Predictions of a model fitted to DFT for known or invented materials (not simulated directly)

When V$_\text{Li}$ (q = 0) in LiBaCr$_4$Se$_8$ [F$\bar{4}$3m] (Li-rich) is calculated with ML-r²SCAN, the defect formation enthalpy ΔH$_f$ is 2.59 eV.
When the HfTe$_2$(0001) [P$\bar{3}$m1]/SiGe(110) [F$\bar{4}$3m] contact is calculated with ML-r²SCAN+rVV10 with HSE06 band edges (remark: this method failed a lab check), the electron Schottky barrier is 0.77 eV.
We ran ML-r²SCAN on Sc32Si3Bi3N24 [R-3m] and found that its B$_0$ is 151 GPa.
We ran ML-r²SCAN+rVV10 with HSE06 band edges on the Au(100) [Fm$\bar{3}$m]/YTaO$_4$(010) [P2/c] contact (remark: this method failed a lab check) and found that its electron Schottky barrier is 1.62 eV.
When the RhSn–ZnS(110) interface is calculated with ML-r²SCAN, the interface energy is 1.20 J m-2.
When C13H17N3O4 [P-1] is calculated with ML-r²SCAN+rVV10, the valence-band hole effective mass is 9.8 m_0.
We ran ML-r²SCAN on Ag$_4$Au$_2$In$_3$ [P$\bar{1}$] and found that its predicted bandgap is 0.00 eV.
When La$_7$Mg$_6$Zn$_3$Ag$_2$ [I$\bar{4}$2m] is calculated with ML-r²SCAN, the mean linear CTE at 300 K is 14.5 ×10⁻⁶ K⁻¹.
We ran ML-r²SCAN+rVV10 on non-crystalline silicon-carbon-hydrogen (35 at.% Si, 38 at.% C and 27 at.% H, ρ = 2.100 g/cm³) (remark: a learned potential made the glass) and found that its E-modulus is 140 GPa.
When Zr$_6$IrAs$_2$ [P$\bar{6}$2m] is calculated with ML-r²SCAN, the plasma energy is 3.34 eV.
When NiAl on AlN(0001) is calculated with ML-r²SCAN with HSE06 band edges (remark: this method failed a lab check), the electron Schottky barrier is 2.72 eV.
When NiRhPdAl [I$\bar{4}$m2] is calculated with ML-r²SCAN, the predicted bandgap is 0.00 eV.